## aluminium tantalate (Pbcn), W_Ta
ML-hybrid DFT (HSE06) results
remark: further charges may be stable
(0/1+) thermodynamic transition level above the valence band edge: 3.46 eV

## F2Sn (Pnma)
ML-DFT (r2SCAN) results
E_f: -2.42 eV per atom

## ordered Mg0.8Cd0.2S (I-4m2), Li_Mg, at the allowed chemical potentials that minimize its formation energy
ML-r²SCAN with HSE06 band edges results
remark: further charges may be stable
formation energy with the Fermi level at midgap: 0.26 eV

## CaYNiF7 (P21/m)
ML-r²SCAN+U and HSE06 results
εs: 8.0